bilayer ZrSiTe4
functional: ML-r²SCAN+rVV10
remark: this method failed a lab check
W_sep: 0.338 J m⁻²

bilayer VFeTe₃
functional: ML-r²SCAN+rVV10
remark: this method failed a lab check
W_sep: 0.332 J m⁻²

bilayer La₂GeBr₂
functional: ML-r²SCAN+rVV10
remark: this method failed a lab check
W_sep: 0.204 J m⁻²

bilayer VSe₂Br₂
functional: ML-r²SCAN+rVV10
remark: this method failed a lab check
W_sep: 0.229 J m⁻²

bilayer Ni(OH)2
functional: ML-r²SCAN+rVV10
remark: this method failed a lab check
W_sep: 0.643 J m⁻²

bilayer AgBiP₂S₆
functional: ML-r²SCAN+rVV10
remark: this method failed a lab check
W_sep: 0.267 J m⁻²

bilayer YGaI
functional: ML-r²SCAN+rVV10
remark: this method failed a lab check
W_sep: 0.236 J m⁻²

bilayer MnCl2
functional: ML-r²SCAN+rVV10
remark: this method failed a lab check
W_sep: 0.188 J m⁻²

bilayer CdMn₂O₂F₂
functional: ML-r²SCAN+rVV10
remark: this method failed a lab check
W_sep: 0.403 J m⁻²

bilayer CoPCl₃
functional: ML-r²SCAN+rVV10
remark: this method failed a lab check
W_sep: 0.192 J m⁻²

bilayer FeO₂N₂Si₂
functional: ML-r²SCAN+rVV10
remark: this method failed a lab check
W_sep: 0.298 J m⁻²

bilayer NbFeTe₂
functional: ML-r²SCAN+rVV10
remark: this method failed a lab check
W_sep: 0.356 J m⁻²

bilayer MgIn₂Se₄
functional: ML-r²SCAN+rVV10
remark: this method failed a lab check
W_sep: 0.256 J m⁻²

bilayer MnAgAs₂Se₆
functional: ML-r²SCAN+rVV10
remark: this method failed a lab check
W_sep: 0.328 J m⁻²

bilayer LuS3
functional: ML-r²SCAN+rVV10
remark: this method failed a lab check
W_sep: 0.353 J m⁻²

bilayer Zn₃In₂S₆
functional: ML-r²SCAN+rVV10
remark: this method failed a lab check
W_sep: 0.501 J m⁻²

bilayer MnSe2
functional: ML-r²SCAN+rVV10
remark: this method failed a lab check
W_sep: 0.316 J m⁻²

bilayer Bi₂Te₂S
functional: ML-r²SCAN+rVV10
remark: this method failed a lab check
W_sep: 0.289 J m⁻²

bilayer SnF4
functional: ML-r²SCAN+rVV10
remark: this method failed a lab check
W_sep: 0.472 J m⁻²

bilayer AuTeBr
functional: ML-r²SCAN+rVV10
remark: this method failed a lab check
W_sep: 0.265 J m⁻²

bilayer TcTe₂
functional: ML-r²SCAN+rVV10
remark: this method failed a lab check
W_sep: 0.329 J m⁻²

bilayer HgBi₂S₄
functional: ML-r²SCAN+rVV10
remark: this method failed a lab check
W_sep: 0.501 J m⁻²

bilayer NaClO₂
functional: ML-r²SCAN+rVV10
remark: this method failed a lab check
W_sep: 0.288 J m⁻²

bilayer SiAs
functional: ML-r²SCAN+rVV10
remark: this method failed a lab check
W_sep: 0.257 J m⁻²

bilayer LiAuI4
functional: ML-r²SCAN+rVV10
remark: this method failed a lab check
W_sep: 0.247 J m⁻²

bilayer Td-MoO2
functional: ML-r²SCAN+rVV10
remark: this method failed a lab check
W_sep: 0.452 J m⁻²

bilayer CuTe2
functional: ML-r²SCAN+rVV10
remark: this method failed a lab check
W_sep: 0.491 J m⁻²

bilayer Ta₂BiSe₂
functional: ML-r²SCAN+rVV10
remark: this method failed a lab check
W_sep: 0.408 J m⁻²

bilayer FeHBr₂
functional: ML-r²SCAN+rVV10
remark: this method failed a lab check
W_sep: 0.204 J m⁻²

bilayer CdBr2
functional: ML-r²SCAN+rVV10
remark: this method failed a lab check
W_sep: 0.185 J m⁻²

bilayer ZnPTe₃
functional: ML-r²SCAN+rVV10
remark: this method failed a lab check
W_sep: 0.284 J m⁻²

bilayer CrTe₃
functional: ML-r²SCAN+rVV10
remark: this method failed a lab check
W_sep: 0.417 J m⁻²